Provenance: each value below was estimated by a machine-learned model emulating the named method, and none was calculated or measured. Some random noise has been added.

Here the work of separation (relaxed separated slabs minus the joined interface, per unit area, with the impurity on its preferred side) for the Pt(001)/Y2Si2O7(110) (thortveitite structure) junction incorporating 7.6 atoms of H per square nanometre (remark: not checked against measurements) is given by ML-estimated r2SCAN as about 0.28 J/m2.
We consider the W(110)/orthorhombic perovskite-type YAlO3(010) boundary decorated with 2.7 atoms/nm² of O (remark: this method failed a lab check: a work of adhesion's change between two substrates), for which the ML-estimated r2SCAN+rVV10 work of adhesion (energy per area to part the interface into relaxed surfaces, leaving the impurity where the energy is lower) is 2.7 J/m2.
Q: What is the ML-estimated r2SCAN+rVV10 relaxed work of adhesion for the Cu(001)/TiSi-ended Mn5Si3-type Ti5Si3(0001) stack with 9.4 Mg atoms per square nanometre between the layers (remark: this method has passed no lab check, and failed one on pairs that react)? A: 2.2 J/m².
Going by ML-estimated r2SCAN, the separation energy per unit area (after relaxation, impurity kept on the side that minimizes the energy) for an overlayer of W(110) on α-cristobalite-type SiO2(111) with 5.7e14 P atoms per square centimetre at the buried interface (remark: not checked against measurements) should be about 0.2 J/m2.
Checked the ML-estimated r2SCAN work of separation (relaxed separated slabs minus the joined interface, per unit area, with the impurity on its preferred side) for Ni(001) bonded to TiN(001) (rock salt structure) with 1.2e15 atoms/cm² of S in between (remark: not checked against measurements) and got about 0.9 J/m2.
Applied to the Al(111)/B-ended AlB2(0001) (aluminium diboride structure) boundary decorated with 11.8 atoms of Cr per square nanometre (remark: this method has passed no lab check, and failed one on pairs that react), ML-estimated r2SCAN+rVV10 gives the work of separation (relaxed separated slabs minus the joined interface, per unit area, with the impurity on its preferred side) as 4.29 J/m².
The ML-estimated r2SCAN data give the impurity-modified work of separation for a film of W(110) on SrMoO3(110) (cubic perovskite structure) with S at a dose of 6.8e14 cm^-2 at the interface (remark: not checked against measurements) as about 0.47 J/m².
Here the relaxed separation work for Re(0001) deposited over F at a coverage of 0.54 ML on MoO2(010) (tugarinovite structure) (remark: not checked against measurements) is given by ML-estimated r2SCAN as 1.4 J/m².
For the Mg(0001)-on-B-ended ScB2(11-21) (aluminium diboride structure) interface carrying 6.4 atoms/nm² of Cr (remark: not checked against measurements), the ML-estimated r2SCAN work of adhesion (energy per area to part the interface into relaxed surfaces, leaving the impurity where the energy is lower) is about 2.3 J/m2.
The table lists the ML-estimated r2SCAN+rVV10 relaxed work of separation (cost per unit area of detaching the film, with the impurity on the more favourable face) for a layer of Mo(110) on a substrate of CoSi(110) (FeSi structure) with N impurities at 6.2e14 cm⁻² sandwiched between them (remark: this method has passed no lab check, and failed one on pairs that react) as about 2.7 J/m².
The ML-estimated r2SCAN+rVV10 prediction for the film-substrate work of separation (including relaxation, with the impurity remaining on the surface where it is more stable) of TiN(001) deposited over O at a dose of 7.1e14 cm^-2 on Si-ended A15-type V3Si(111) (remark: this method has passed no lab check, and failed one on pairs that react) is about 1.45 J/m2.
Within ML-estimated r2SCAN+rVV10, the work of separation (relaxed separated slabs minus the joined interface, per unit area, with the impurity on its preferred side) for the Mo(110)/V-ended cubic perovskite-type SrVO3(001) interface with 4.6e14 atoms/cm² of B (remark: this method has passed no lab check, and failed one on pairs that react) comes to 2.71 J/m2.
Method: ML-estimated r2SCAN+rVV10; property: impurity-modified work of separation; structure: an overlayer of La(111) on PdSi(011) (MnP structure) with Si impurities at 6.0e14 cm⁻² at the buried interface (remark: this method has passed no lab check, and failed one on pairs that react); value: 2.4 J/m2.
Note on Cu(001)/HfSiO4(101) (zircon structure) with 0.17 ML of Cl between film and substrate (remark: this method failed a lab check: a work of adhesion's change between two substrates): impurity-modified work of separation with ML-estimated r2SCAN+rVV10 is about 0.6 J/m².
